# Neural-network predictions for possibly hypothetical materials

When the (010) facet of ReZnBa₂O₆ in C2/m, monoclinic is calculated with ML-r2SCAN meta-GGA, the electron work function is 3.2 eV. We ran ML-r2SCAN meta-GGA on the (201) surface of V2Ru3Rh3 in Pmmm and found that its electron work function is 4.7 eV. When the (10-11) surface of CaLa2Ni6 in P-3m1 is calculated with ML-r2SCAN meta-GGA, the electron work function is 2.6 eV. When the (10-11) facet of SrGe₂Sb₂ in R-3m, rhombohedral is calculated with ML-r²SCAN+rVV10, the electron work function is 3.9 eV.